Estimates for ideal, clean interfaces

{"formula": "hexagonal AuSn(10-10)/face-centered cubic Au(100) junction", "xc": "estimated r2SCAN+rVV10", "work of interfacial separation [J/m^2]": 1.79}
{"formula": "R-3m PdCoO2(0001) on Fd-3m Si(111)", "xc": "estimated r2SCAN+rVV10", "remark": "this method failed a lab check: work of separation", "work of interfacial separation [J/m^2]": 4.61}
{"formula": "Fm-3m Ir(111) on P-3m1 TiSe2(0001)", "xc": "estimated r2SCAN+rVV10", "work of interfacial separation [J/m^2]": 1.35}
{"formula": "orthorhombic AuSn4(001)/hexagonal close-packed Os(0001) junction", "xc": "estimated r2SCAN+rVV10", "work of interfacial separation [J/m^2]": 2.7}
{"formula": "cubic LaZn(110)/MgCu2-type YPt2(100) junction", "xc": "estimated r2SCAN+rVV10", "work of interfacial separation [J/m^2]": 2.9}
{"formula": "Pm-3m MgAu(110) on Imm2 Cu2SnTe3(010)", "xc": "estimated r2SCAN+rVV10", "work of interfacial separation [J/m^2]": 0.85}
{"formula": "hexagonal TaSi2(0001)/cubic MgAg(111) junction", "xc": "estimated r2SCAN+rVV10", "work of interfacial separation [J/m^2]": 2.47}
{"formula": "tetragonal BaO2(001)/cubic BaSnO3(100) junction", "xc": "estimated r2SCAN+rVV10", "work of interfacial separation [J/m^2]": 0.77}
{"formula": "cubic Mo3Ge(100)/orthorhombic SrCaSn(100) junction", "xc": "estimated r2SCAN+rVV10", "remark": "this method failed a lab check: work of separation", "work of interfacial separation [J/m^2]": 1.85}
{"formula": "body-centered cubic Li(110)/trigonal SrMg2N2(10-11) junction", "xc": "estimated r2SCAN+rVV10", "remark": "this method failed a lab check: work of separation", "work of interfacial separation [J/m^2]": 0.82}
{"formula": "Cu3Au-type HfIr3(111)/tetragonal LaOCl(001) junction", "xc": "estimated r2SCAN+rVV10", "remark": "this method failed a lab check: work of separation", "work of interfacial separation [J/m^2]": 0.78}
{"formula": "orthorhombic Pt3Ge2(100)/cubic SnTe(111) junction", "xc": "estimated r2SCAN+rVV10", "remark": "this method failed a lab check: work of separation", "work of interfacial separation [J/m^2]": 1.34}
{"formula": "body-centered cubic Li(110)/tetragonal CuAl2(211) junction", "xc": "estimated r2SCAN+rVV10", "work of interfacial separation [J/m^2]": 1.87}
{"formula": "Pm-3m ThTe(110) on Pnma CaZrO3(010)", "xc": "estimated r2SCAN+rVV10", "remark": "this method failed a lab check: work of separation", "work of interfacial separation [J/m^2]": 1.63}
{"formula": "hexagonal Ti2GaC(0001)/cubic HoTl(110) junction", "xc": "estimated r2SCAN+rVV10", "work of interfacial separation [J/m^2]": 3.12}
{"formula": "orthorhombic BiTi8O7(010)/C54 RuAl2(111) junction", "xc": "estimated r2SCAN+rVV10", "remark": "this method failed a lab check: work of separation", "work of interfacial separation [J/m^2]": 1.55}